- YZn₃(AsO₄)(SO₄)₃ (Cc): ML-DFT (r2SCAN) formation energy -1.79 eV atom⁻¹